Estimates, from a fitted model

Columns: ML-estimated forbidden gap [electron volts]; ML-estimated volume per atom [Å^3]
Bi2Te0.4S2.6 | 0.55, 26.8
Sr3GeSb2Se7.68S0.32 | 1.17, 27.7
Sr8.007Ge2.043Bi7.949S19.2Se4.8 | 1.11, 26.2
Br0.9Se0.1 | 1.96, 33.4
Al4 Ni1 O8 Zn1 | 4.58, 9.40
YNaMo2O8 (space group Pbcn) | 3.83, 13.36
Ca0.94Sr0.06MoO4 | 4.46, 13.16
As5 Co1 K7 Nb1 | 0.93, 30.6
Fe2 Hg2 I2 O9 | 2.36, 15.05
Tl0.75Ag0.25ErSe2 | 1.41, 26.7
Bi1 O1 S2 Y1 | 1.02, 21.2
Eu1 Ge1 Se4 Zn1 | 2.15, 26.3
Fe0.99Cd0.01Te | 0.59, 21.8
Al0.54Ga0.46N | 4.63, 10.89
Ag2PtF4 | 2.44, 14.70
Co2 Gd1 O4 | 1.84, 11.23